ML estimates for known or invented materials

1. non-crystalline Nb–Zr–Hf–O (11.3 at.% Nb, 11.3 at.% Zr, 8.8 at.% Hf and 68.6 at.% O): ML-r2SCAN (remark: a learned potential made the glass) static relative permittivity 22.0
2. non-crystalline La–Ta–Te–O (12.4 at.% La, 11.7 at.% Ta, 9.4 at.% Te and 66.6 at.% O): ML-r2SCAN (remark: a learned potential made the glass) static relative permittivity 19.2
3. non-crystalline In–Ga–Y–O (19.2 at.% In, 12.8 at.% Ga, 8 at.% Y and 60 at.% O): ML-r2SCAN (remark: a learned potential made the glass) static relative permittivity 15.3
4. non-crystalline Hf–La–Al–O (26.7 at.% Hf, 5.9 at.% La, 2.1 at.% Al and 65.3 at.% O): ML-r2SCAN (remark: a learned potential made the glass) static relative permittivity 19.7